Approximate values from a learned model for real and hypothetical materials (not calculations):

Formula	Theory	d_min (film–substrate) [Å]
HoAs(100) deposited on Zr3GeO8(001)	ML-r2SCAN+rVV10	2.23
PtAs2(110) deposited on ZnCr2O4(111)	ML-r2SCAN+rVV10	1.92
Fm-3m LaTe(100) on R-3m Cs2O(0001)	ML-r2SCAN+rVV10	3.88
Na3Sb(0001) deposited on Nb2AlC(0001)	ML-r2SCAN+rVV10	2.84